Q: What does ML-DFT-HSE06 give for Ti2ThO6 (C2/c)?
A: The high-frequency dielectric constant is 4.8.

Q: What does ML-DFT-HSE06 give for LaDyTiN2O6 (P1)?
A: The high-frequency dielectric constant is 4.0.

Task: estimate the ML-DFT-HSE06 result for LuSb3O9 (Cc).
Answer: high-frequency dielectric constant 3.7

Task: estimate the ML-DFT-r2SCAN result for C5H9N2O8Sm (C2221).
Answer: ε∞ (r2SCAN) 2.5

Task: estimate the ML-DFT-r2SCAN result for YTlCO (P63/mmc).
Answer: high-frequency dielectric constant 9

Task: estimate the ML-r²SCAN+U and HSE06 result for NiFeSr6O8 (P-3m1).
Answer: high-frequency dielectric constant 3.8

Q: What does ML-r²SCAN and r²SCAN+rVV10 give for UNa2O4 (Pbam)?
A: The high-frequency dielectric constant is 3.6.

Q: What does ML-DFT-HSE06 give for GaKSi3O8 (I4/mcm)?
A: The high-frequency dielectric constant is 2.3.

Q: What does ML-DFT-r2SCAN give for PbCu2GeS4 (Ama2)?
A: The ε∞ (r2SCAN) is 9.

Task: estimate the ML-r²SCAN+U and HSE06 result for SnNiF6 (P-1).
Answer: high-frequency dielectric constant 2.3

Q: What does ML-DFT-r2SCAN give for Np2URb2Se6 (C2/m)?
A: The ε∞ (r2SCAN) is 5.7.

Task: estimate the ML-DFT-r2SCAN result for Ta2Ti4O13 (P2/m).
Answer: high-frequency dielectric constant 5.9

Task: estimate the ML-DFT-HSE06 result for Ce2Ag2FeF12 (P-1).
Answer: high-frequency dielectric constant 3.5

Task: estimate the ML-DFT-r2SCAN result for Ba7Cs7BOF22 (C2/c).
Answer: high-frequency dielectric constant 2.2

Q: What does ML-DFT-r2SCAN give for BaTaAsO6 (P312)?
A: The high-frequency dielectric constant is 3.6.

Q: What does ML-DFT-HSE06 give for Tc2Rb4Cs3AtO12 (P-1)?
A: The high-frequency dielectric constant is 2.8.